* Al₂PoSICl in Pm, monoclinic, at 300 kelvin: ML-r2SCAN+rVV10 κ_lat without phonon-isotope scattering 1.93 W/mK